Q: What does ML-DFT (r2SCAN) give for orthorhombic Nb₁₂Sn₃Bi [Pmmm]?
A: The daylight through a 10 nm film is 17.4 %.

Task: estimate the ML-DFT (r2SCAN) result for hexagonal Zr₃Zn₂PdAl₃ [P6̄2m].
Answer: daylight through a 10 nm film 22.1 %

Task: estimate the ML-DFT (r2SCAN) result for orthorhombic SrTaMg [Pnma].
Answer: daylight through a 10 nm film 29.5 %

Q: What does ML-DFT (r2SCAN) give for rhombohedral Sr₂CaZr₁₈Ni₃₁ [R3̄m]?
A: The daylight through a 10 nm film is 21.8 %.

Task: estimate the ML-DFT (r2SCAN) result for tetragonal Ca₂Cu₃GaGe₄ [P4̄m2].
Answer: daylight through a 10 nm film 25.7 %

Q: What does ML-DFT (r2SCAN) give for tetragonal Sc₂Co₅InP₂ [P4/mbm]?
A: The daylight through a 10 nm film is 23.9 %.

Q: What does ML-DFT (r2SCAN) give for tetragonal LaSc₂Ag [P4/mmm]?
A: The daylight through a 10 nm film is 25.0 %.

Task: estimate the ML-DFT (r2SCAN) result for cubic Co₂MnAl [Fm3̄m].
Answer: daylight through a 10 nm film 21.6 %

Task: estimate the ML-DFT (r2SCAN) result for ScPtGe2 [I4/mmm].
Answer: daylight through a 10 nm film 19.8 %

Q: What does ML-DFT (r2SCAN) give for orthorhombic Ni₂PdPt₄Rh₂ [Pmma]?
A: The daylight through a 10 nm film is 15.8 %.

Q: What does ML-DFT (r2SCAN) give for tetragonal Sr₂Cu₄AuGe₃ [P4̄m2]?
A: The daylight through a 10 nm film is 35.3 %.

Task: estimate the ML-DFT (r2SCAN) result for Ca3Ru3Al [Cmcm].
Answer: daylight through a 10 nm film 25.4 %